README: all listed values are machine-learned estimates of what the stated method would give and should not be cited as calculations or measurements. Some random noise has been added.

Note that the ML-r2SCAN minimum segregation energy (interface minus semiconductor interior, at the most favourable site) for an extra Li atom between lattice sites in the interfacial region of Lu/SiGe(001) (remark: an idealized interface) is about -0.3 eV.
The bulk-to-interface segregation energy for substitutional S where Ru meets Si(111) (remark: an idealized interface), according to ML-r2SCAN, is -1.8 eV.
For reference, the ML-r2SCAN segregation energy (best interface site versus semiconductor bulk, negative values favour pile-up) for an interstitial Ti atom at the interface between PdSn3 (relaxed from COD 1536193) and Si(001) (remark: an idealized interface) is -2.00 eV.
System: a single H interstitial at the plane of contact between TiB (relaxed from COD 9008946) and Si(001) (remark: an idealized interface); functional: ML-r2SCAN; interface segregation energy (lowest-energy interface site minus semiconductor bulk site): about -1.32 eV.
If you need the interfacial segregation energy for NiSi2 on Si(110) with an extra vanadium atom between lattice sites at the interface (remark: an idealized interface), ML-r2SCAN gives -2.2 eV.
When the Co_i defect where amorphous SiO1.22N0.52 meets SiGe(001) (remark: an idealized interface; a learned potential made the glass) is treated with ML-r2SCAN, the dopant segregation energy is about -0.28 eV.
Property: energy of segregation (dopant at the optimal interface site minus dopant in the semiconductor); system: an extra O atom between lattice sites placed at the La3In-on-Si(001) interface (remark: an idealized interface); ML-r2SCAN value: -1.7 eV.
We report the ML-r2SCAN interface segregation energy (lowest-energy interface site minus semiconductor bulk site) for one Se atom in place of a host Si atom placed at the Ti2Pd-on-SiGe(001) interface (remark: an idealized interface) as -3.3 eV.
The dopant segregation energy obtained with ML-r2SCAN for the Au interstitial at the plane of contact between K and Si(111) (remark: an idealized interface) is -3.4 eV.
Note that the ML-r2SCAN interfacial dopant segregation energy for Pd at an interstitial site sitting between the NiZn film and the Si(001) surface (remark: an idealized interface) is about -1.2 eV.
In the ML-r2SCAN description of the TiGe2 (C54)/Si(111) interface with an interstitial Zn atom (remark: an idealized interface), the energy of segregation (dopant at the optimal interface site minus dopant in the semiconductor) is about -1.9 eV.
The segregation energy per atom (most stable interface position minus a position inside the semiconductor) that ML-r2SCAN assigns to the RuO2/Si(110) heterointerface hosting one Zr atom in an interstitial position (remark: an idealized interface) is -3.9 eV.
For a system consisting of Sb on a host lattice site at the interface that Ge(001) forms with ZrGe (remark: an idealized interface), the ML-r2SCAN bulk-to-interface transfer energy (dopant energy at the best interface site minus that in the semiconductor) is -1.0 eV.
Density functional theory with ML-r2SCAN puts the segregation energy per atom (most stable interface position minus a position inside the semiconductor) for substitutional Zn on the Ge site in the interfacial region of Tl/Ge(110) (remark: an idealized interface) at about -0.45 eV.
The entry for the Na_i defect at the buried interface of C49-TiSi2-covered SiGe(110) (remark: an idealized interface) records the ML-r2SCAN best-site segregation energy as -1.3 eV.
